Estimates, from a fitted model

# ML-estimated bandgap [eV]; ML-estimated thermal conductivity [W m⁻¹ K⁻¹]; ML-estimated volume per atom [Å³]; ML-estimated formation enthalpy [eV/atom]
Rb2AgF3: 4.45, 0.91, 21, -2.25
In0.1Ga0.86As0.9P0.14: 1.45, 6.1, 23, -0.41
K10Hg4Ge3.5Sn0.5S17: 2.73, 0.63, 27, -0.94
La0.437Li0.437Sr0.1237Ca0.0013TiO3: 3.47, 1.92, 11.3, -3.37
Ag6AsS5Br: 1.39, 0.236, 22, -0.19
LuSeO3F: 4.85, 2.30, 15.0, -2.57
SrBe2P2: 1.65, 7.9, 17.3, -0.85
Fm-3m Rb2AgBiI6: 1.74, 0.324, 42, -0.91
IrP6: 0.67, 15.0, 16.5, -0.50
platinum(II) iodide (PtI2) (P-3m1): 1.68, 2.46, 32, -0.17
CeSi0.99Ge0.01O4: 2.98, 8.3, 12.5, -3.42
GaP0.53Sb0.47: 1.47, 11.3, 24, -0.36
Rb2Sm2Cl3I3: 1.73, 0.73, 37, -2.06
GaN0.87As0.13: 2.29, 27.0, 12.6, -0.60
KMn0.6Zn0.4P: 1.21, 2.37, 24, -0.59
Sr2HoAsO6: 4.49, 2.90, 13.3, -3.02
TiFe2Ag2S6: 0.69, 1.07, 19.3, -0.69
Rb2Zn3Si4O12: 6.01, 2.41, 14.7, -2.70
R-3m NaYTe2: 2.31, 2.04, 31, -1.52
YCoS3: 0.76, 2.38, 18.6, -1.40
K2GdAsWO8: 4.02, 1.52, 16.2, -2.47
Ba0.8Ag0.2S: 2.79, 1.15, 29, -1.98
P63mc Mg4GeN4: 3.36, 7.1, 12.0, -0.86
ZrBi12O20: 3.10, 1.07, 16.1, -1.47
RbAsS6: 2.42, 1.04, 26, -0.44
K3Ho2Sb5S10: 1.74, 1.00, 27, -1.08
BiIn2AlS6: 1.78, 0.73, 23, -0.76
Mn0.2Ga0.8HgGeO3: 2.66, 2.28, 16.2, -1.56
CuBiClO2: 1.67, 1.64, 16.5, -1.13
CdIn1.8Ga0.2Se4: 1.78, 1.73, 28, -0.68
CsK(PSe4)2: 2.29, 0.67, 31, -0.56
I41/amd Zr0.8Sn0.2O2: 5.08, 4.04, 11.6, -3.42